Surrogate-model predictions

Q: What does ML-estimated HSE06 give for the first-neighbour pair formed by N on the O sublattice and the P-on-O substitution in monoclinic HfO2 (space group P21/c)?
A: The reaction energy gain for N_O(-1) + P_O(+1) → N_O–P_O(0) is 1.36 eV.